Estimates for ideal, clean interfaces

Compound, Theory, Remark, Result
Os(0001)/Ni₂B(101) stack, estimated r2SCAN+rVV10, "this method has passed no lab check, and failed one on pairs that react", ideal work of separation (W_sep) 5.16 J/m2
F4̄3m CdTe(110) grown on R3̄m KNdTe₂(101̄4), estimated r2SCAN+rVV10, -, separation work 0.4 J/m2
I4/m Nb₅Te₄(110) grown on F4̄3m InAs(110), estimated r2SCAN+rVV10, this method failed a lab check: work of separation, separation work 0.49 J/m2
P4/mmm BaNb₄O₆(001) grown on F4̄3m CuI(100), estimated r2SCAN+rVV10, this method failed a lab check: work of separation, separation work 0.85 J/m2
P63/mmc Ti3SiC2(0001) on Fd-3m CoCr2O4(111), estimated r2SCAN+rVV10, this method failed a lab check: work of separation, separation work 3.37 J/m2
Imm2 Cu₂GeTe₃(010) grown on Pm3̄m FeCo(110), estimated r2SCAN+rVV10, -, separation work 1.77 J/m2
Im-3m V(110) on Pnma LaBO3(100), estimated r2SCAN+rVV10, this method failed a lab check: work of separation, separation work 1.75 J/m2
Pm3̄m TiRe(100) grown on Fm3̄m GeTe(111), estimated r2SCAN+rVV10, this method failed a lab check: work of separation, separation work 3.09 J/m2
P4₂/mnm CoGa₃(100) grown on I4̄2d AgGaSe₂(101), estimated r2SCAN+rVV10, this method failed a lab check: work of separation, separation work 1.28 J/m2
RuAl(110) on Mo2B(101) (CuAl2 structure), estimated r2SCAN+rVV10, "this method has passed no lab check, and failed one on pairs that react", ideal work of separation (W_sep) 4.62 J/m2
Im3̄m Fe(110) grown on R3̄m Ba₃Nb₂O₈(0001), estimated r2SCAN+rVV10, this method failed a lab check: work of separation, separation work 0.42 J/m2
Fm3̄m Al(110) grown on F4̄3m TiPtGe(110), estimated r2SCAN+rVV10, this method failed a lab check: work of separation, separation work 2.55 J/m2
Pm3̄m TiRu(111) grown on P2₁3 CoSi(100), estimated r2SCAN+rVV10, -, separation work 4.17 J/m2
P63/mmc La(0001) on I-42m Cu2ZnGeSe4(101), estimated r2SCAN+rVV10, this method failed a lab check: work of separation, separation work 2.59 J/m2
Fm3̄m Th(111) grown on P2/c Lu₂WO₆(001), estimated r2SCAN+rVV10, this method failed a lab check: work of separation, separation work 2.67 J/m2
R-3m RbYS2(0001) on R-3m RbTbSe2(11-20), estimated r2SCAN+rVV10, -, separation work 0.28 J/m2
R32 Ni3Se2(01-12) on Im-3m Cs(100), estimated r2SCAN+rVV10, -, separation work 1.43 J/m2
Ba(110)/SrMoO₄(001) stack, estimated r2SCAN+rVV10, this method failed a lab check: a work of adhesion's change between two substrates, ideal work of separation (W_sep) 0.76 J/m2
F4̄3m ZnSe(110) grown on F4̄3m InP(110), estimated r2SCAN+rVV10, -, separation work 1.36 J/m2
I4/mmm In(101) grown on Pa3̄ CuS₂(110), estimated r2SCAN+rVV10, -, separation work 1.01 J/m2
P6₃/mmc Ru₂B₃(101̄0) grown on I4/mmm ZrH₂(101), estimated r2SCAN+rVV10, -, separation work 3.65 J/m2
Fm3̄m SrSe(100) grown on P3₁21 Te(101̄0), estimated r2SCAN+rVV10, -, separation work 0.35 J/m2
Pm3̄m YPd₃(111) grown on P3̄m1 Ni₂In₃(0001), estimated r2SCAN+rVV10, -, separation work 2.44 J/m2
Fm-3m Co(110) on Fm-3m Ag(100), estimated r2SCAN+rVV10, -, separation work 2.6 J/m2